Estimates for ideal, clean interfaces

Pm-3m LaMg(111) on Pm-3m ZrIr3(111) / estimated r²SCAN+rVV10 / work of separation: 3.72 J/m²
Co(0001) (P6_3/mmc) with a LaH2(111) (Fm-3m) overlayer / estimated r²SCAN+rVV10 / work of separation: 2.45 J/m²
Fm-3m Ni(110) on I4/mcm Nb5Si3(110) / estimated r²SCAN+rVV10 / work of separation: 4.47 J/m²
R-3m Ti5Al2C3(0001) on P3121 IrGe4(0001) / estimated r²SCAN+rVV10 / work of separation: 4.14 J/m²
CuGaSe2(103) (I-42d) with a Ge(110) (Fd-3m) overlayer / estimated r²SCAN+rVV10 / work of separation: 1.37 J/m²
Fm-3m Pt(111) on P4/mmm CoPt(100) / estimated r²SCAN+rVV10 / work of separation: 4.18 J/m²
MgPdF6(0001) (R-3) with a Ba3P2O8(0001) (R-3m) overlayer / estimated r²SCAN+rVV10 / work of separation: 0.79 J/m²
P63/mmc Pt2Si3(0001) on P63/mmc InGaO3(10-12) / estimated r²SCAN+rVV10 (remark: this method failed a lab check: work of separation) / work of separation: 2.19 J/m²
MoP2(021) (Cmc2_1) with a NiSi(111) (Pnma) overlayer / estimated r²SCAN+rVV10 / work of separation: 2.68 J/m²
Immm V3B4(001) on F-43m NbRuSb(110) / estimated r²SCAN+rVV10 (remark: this method failed a lab check: work of separation) / work of separation: 3.83 J/m²
P6/mmm MgB2(10-10) on Cmcm Al2TiO5(010) / estimated r²SCAN+rVV10 (remark: this method failed a lab check: work of separation) / work of separation: 2.18 J/m²
GaAs(100) (F-43m) with a NbRh3(110) (Pm-3m) overlayer / estimated r²SCAN+rVV10 (remark: this method failed a lab check: work of separation) / work of separation: 4 J/m²
P-4m2 AlInAs2(100) [zincblende (110)] on Pm-3m BaZrO3(100) / estimated r²SCAN+rVV10 / work of separation: 1.06 J/m²
TaB2(0001) (P6/mmm) with an Y3Ge5(001) (Fdd2) overlayer / estimated r²SCAN+rVV10 / work of separation: 3.49 J/m²
Ta2GaC(0001) (P6_3/mmc) with a LaCu2(0001) (P6/mmm) overlayer / estimated r²SCAN+rVV10 / work of separation: 3.9 J/m²
I4/mcm Pt3Ge(101) on P212121 BaSiO3(001) / estimated r²SCAN+rVV10 (remark: this method failed a lab check: work of separation) / work of separation: 1.19 J/m²
P21/c MoO2(100) on R-3m MgCN2(01-12) / estimated r²SCAN+rVV10 (remark: this method failed a lab check: work of separation) / work of separation: 1.37 J/m²
Os(0001)/ZrO2(110) (polar orthorhombic hafnia type) / estimated r²SCAN+rVV10 (remark: this method failed a lab check: a work of adhesion's change between two substrates) / work of separation: 1.97 J/m²
Gd3NbO7(010) (Cmcm) with a BiOF(001) (P4/nmm) overlayer / estimated r²SCAN+rVV10 / work of separation: 1.18 J/m²
P63mc CdSe(11-20) on R-3 BaSnF6(10-10) / estimated r²SCAN+rVV10 / work of separation: 0.37 J/m²
SrGd2O4(001) (Pnma) with a Mg3P2(110) (Ia-3) overlayer / estimated r²SCAN+rVV10 / work of separation: 1.04 J/m²
YSi2(10-11) (P6/mmm) with a CoPt(101) (P4/mmm) overlayer / estimated r²SCAN+rVV10 / work of separation: 3.1 J/m²
I4/mmm NbGa3(112) on P63/mmc NiSb(10-10) / estimated r²SCAN+rVV10 / work of separation: 1.56 J/m²
Zr2InN(0001) (P6_3/mmc) with a Ta2Se(001) (P4/nmm) overlayer / estimated r²SCAN+rVV10 / work of separation: 1.97 J/m²